Estimates for ideal, clean interfaces

## P42/mnm CoGa3(001) on Fm-3m NbC(100)
surrogate r2SCAN+rVV10 results
work of separation: 2.3 J/m²

## D0a Cu$_3$Al(001) covered by orthorhombic ScGe(001)
surrogate r2SCAN+rVV10 results
work of separation: 2.31 J/m²

## Pa-3 MgSe2(100) on P42/mnm MgF2(100)
surrogate r2SCAN+rVV10 results
work of separation: 0.72 J/m²

## trigonal ThCu$_2$P$_2$(0001) covered by trigonal Ta$_2$C(0001)
surrogate r2SCAN+rVV10 results
remark: this method failed a lab check: work of separation
work of separation: 3.19 J/m²

## rhombohedral Ni$_3$C(11$\bar{2}$3) covered by tetragonal TiAl$_3$(112)
surrogate r2SCAN+rVV10 results
work of separation: 4.28 J/m²

## P63/mmc Hf(10-10) on Fm-3m LaSb(100)
surrogate r2SCAN+rVV10 results
work of separation: 2 J/m²

## Pm-3m NbIr3(100) on I4/mmm Ba4Sb2O(001)
surrogate r2SCAN+rVV10 results
remark: this method failed a lab check: work of separation
work of separation: 1.98 J/m²

## orthorhombic BaI$_2$(001) covered by hexagonal Ru(0001)
surrogate r2SCAN+rVV10 results
remark: this method failed a lab check: work of separation
work of separation: 0.78 J/m²

## tetragonal Zr$_3$Te(110) covered by hexagonal Hf$_2$S(0001)
surrogate r2SCAN+rVV10 results
work of separation: 4.12 J/m²

## hexagonal Cr$_2$AlC(0001) covered by tetragonal Ta$_2$Ni(211)
surrogate r2SCAN+rVV10 results
work of separation: 5.47 J/m²

## Pm-3m HfRu(100) on Fm-3m Ag(100)
surrogate r2SCAN+rVV10 results
work of separation: 3 J/m²

## orthorhombic RuAs$_2$(010) covered by trigonal ZrTe$_2$(0001)
surrogate r2SCAN+rVV10 results
remark: this method failed a lab check: work of separation
work of separation: 0.4 J/m²

## ilmenite-type CaSnO$_3$(01$\bar{1}$2) covered by hexagonal SrAg$_5$(10$\bar{1}$0)
surrogate r2SCAN+rVV10 results
remark: this method failed a lab check: work of separation
work of separation: 1.58 J/m²

## body-centered cubic W(110) covered by hexagonal WN(10$\bar{1}$0)
surrogate r2SCAN+rVV10 results
work of separation: 3.56 J/m²

## P42/mnm SnO2(100) on Pa-3 MgSe2(110)
surrogate r2SCAN+rVV10 results
work of separation: 0.98 J/m²

## hexagonal Nb$_2$AlC(0001) covered by cubic HfRu(110)
surrogate r2SCAN+rVV10 results
work of separation: 4.71 J/m²

## defect chalcopyrite ZnIn$_2$Se$_4$(001) covered by cubic LaS(100)
surrogate r2SCAN+rVV10 results
remark: this method failed a lab check: work of separation
work of separation: 1.69 J/m²

## P4/mmm TaRu(111) on P3112 V6C5(0001)
surrogate r2SCAN+rVV10 results
work of separation: 5.06 J/m²

## cubic ThO$_2$(110) covered by pyrochlore Gd$_2$Ti$_2$O$_7$(110)
surrogate r2SCAN+rVV10 results
work of separation: 1.11 J/m²

## cubic antiperovskite Na$_3$OCl(110) covered by rhombohedral HgIn(11$\bar{2}$0)
surrogate r2SCAN+rVV10 results
remark: this method failed a lab check: work of separation
work of separation: 0.86 J/m²

## tetragonal CaHI(001) covered by TaN(10$\bar{1}$0) [P$\bar{6}$m2]
surrogate r2SCAN+rVV10 results
remark: this method failed a lab check: work of separation
work of separation: 0.27 J/m²

## tetragonal MoO$_2$(001) covered by tetragonal Ta$_2$Si(101)
surrogate r2SCAN+rVV10 results
work of separation: 3.27 J/m²

## hexagonal BN(0001) covered by rhombohedral SrCN$_2$(11$\bar{2}$0)
surrogate r2SCAN+rVV10 results
work of separation: 0.37 J/m²

## La(001) on LaOCl(001) (matlockite structure)
surrogate r2SCAN+rVV10 results
remark: this method failed a lab check: a work of adhesion's change between two substrates
work of separation: 0.61 J/m²

## orthorhombic LaFeO$_3$(100) covered by cubic Ge(110)
surrogate r2SCAN+rVV10 results
work of separation: 1.58 J/m²

## cubic AlP(100) covered by hexagonal Ru(10$\bar{1}$0)
surrogate r2SCAN+rVV10 results
remark: this method failed a lab check: work of separation
work of separation: 3.37 J/m²

## rhombohedral B$_{13}$C$_2$(01$\bar{1}$2) covered by cubic NdB$_6$(111)
surrogate r2SCAN+rVV10 results
work of separation: 2.95 J/m²

## cubic HoTl(100) covered by tetragonal Ta$_2$Si(211)
surrogate r2SCAN+rVV10 results
work of separation: 3.18 J/m²

## rhombohedral MoS$_2$(0001) covered by benitoite-type BaTiSi$_3$O$_9$(0001)
surrogate r2SCAN+rVV10 results
work of separation: 0.35 J/m²

## Pmn21 Cu2CdSiS4(010) on R-3m RbSmSe2(0001)
surrogate r2SCAN+rVV10 results
work of separation: 0.28 J/m²

## Cmmm BiTi8O7(010) on Fm-3m TiN(100)
surrogate r2SCAN+rVV10 results
work of separation: 1.78 J/m²

## Pm-3m TmMg(100) on Pca21 ZrO2(100)
surrogate r2SCAN+rVV10 results
remark: this method failed a lab check: work of separation
work of separation: 2.85 J/m²